Estimated by a model fitted to DFT

We ran surrogate HSE06 on Ga on C's site next to Ga on C's site in 4H-SiC (P63mc) and found that its complex binding energy (positive means attraction) for (Ga_C–Ga_C)′′ formed from Ga_C′ + Ga_C′ is -0.58 eV.